About these data: all values are estimated by a machine-learned model of the named method and are neither calculated nor measured. Some random noise has been added.

The predicted segregation energy (energy change on moving the dopant from inside the semiconductor to its most stable interface site) for one Al atom in an interstitial position at an interface site in the a-Ti₀.₈Zr₀.₂O₂/Ge(001) stack (remark: an idealized interface; a learned potential made the glass), using surrogate r2SCAN meta-GGA, is -5.9 eV.
Here the segregation energy per dopant atom for the a-Al₀.₉Mg₀.₁O₁.₄₅/SiGe(001) interface with Se on a host lattice site (remark: an idealized interface; a learned potential made the glass) is given by surrogate r2SCAN meta-GGA as -1.5 eV.
The table lists the surrogate r2SCAN meta-GGA interfacial segregation energy (energy at the preferred interface site, taking the semiconductor interior as zero) for the C-on-Si substitution at the interface of IrSi on SiGe(110) (remark: an idealized interface) as about -0.5 eV.
Surrogate r2SCAN meta-GGA | an interstitial Ni atom in the interfacial region of Rh₂Si/Si(110) (remark: an idealized interface) | segregation energy (minimum dopant energy over interface sites minus its energy within the semiconductor) | about -1.4 eV
For interstitial F sitting between the SrGe film and the Si(110) surface (remark: an idealized interface), the segregation energy per atom (most stable interface position minus a position inside the semiconductor) expected from surrogate r2SCAN meta-GGA is -3.9 eV.
Surrogate r2SCAN meta-GGA puts the interface segregation energy (referenced to the dopant inside the semiconductor, negative if the best interface site attracts it) for an interstitial Ag atom sitting between the Sn (white tin) film and the Si(111) surface (remark: an idealized interface) at -2.5 eV.
In the case of substitutional Ga on the Si site at the junction of Os and Si(111) (remark: an idealized interface), the segregation energy from surrogate r2SCAN meta-GGA is -0.6 eV.
Method: surrogate r2SCAN meta-GGA; property: best-site segregation energy; structure: one Sc atom in an interstitial position in the interfacial region of a-Sc₀.₉Al₀.₁O₁.₅/Si(001) (remark: an idealized interface; a learned potential made the glass); value: -3.40 eV.
For a substitutional Sn atom sitting between the Ti₂Pd film and the SiGe(001) surface (remark: an idealized interface), we find the surrogate r2SCAN meta-GGA segregation energy per atom (most stable interface position minus a position inside the semiconductor) to be -0.2 eV.
The predicted dopant segregation energy (best interface site relative to the semiconductor interior, negative if the interface is preferred) for a single Cr interstitial at the buried interface of ScRh-covered Si(001) (remark: an idealized interface), using surrogate r2SCAN meta-GGA, is -2.2 eV.
The surrogate r2SCAN meta-GGA dopant segregation energy (positive if the dopant prefers the semiconductor interior to every interface site) for the Sr/SiGe(001) heterointerface hosting the Bi_Si substitutional defect (remark: an idealized interface) is about -1.56 eV.
The predicted segregation energy per dopant atom for one Zn atom in place of a host Si atom at the interface between ZrIr₂ (relaxed from COD 1522490) and SiGe(001) (remark: an idealized interface), using surrogate r2SCAN meta-GGA, is -2.1 eV.
Entry for Al on a host lattice site at the plane of contact between Nb₃Ge and Ge(110) (remark: an idealized interface): surrogate r2SCAN meta-GGA segregation energy (minimum dopant energy over interface sites minus its energy within the semiconductor) = -0.6 eV.
The surrogate r2SCAN meta-GGA prediction for the interface segregation energy (lowest-energy interface site minus semiconductor bulk site) of an interface between AuZn and Ge(001) containing S substituting for Ge (remark: an idealized interface) is -2.49 eV.
